A fitted model's guesses for known or invented materials

the a-Tm0.6Nb0.4O1.9/1L WSe2 heterojunction was studied in ML-r2SCAN with hybrid band edges (remark: a learned potential made the glass; this method failed a lab check; 4f levels left out), where its conduction-edge offset (insulator relative to the semiconductor) equals 0.99 eV.